Values estimated by a neural network for known or invented materials:

Ca9Pu6Cu10Ge3O39 in Pca2_1, no. 29 was studied in ML-r²SCAN+U, where its energy offset of the next same-spin conduction band equals 0.02 eV.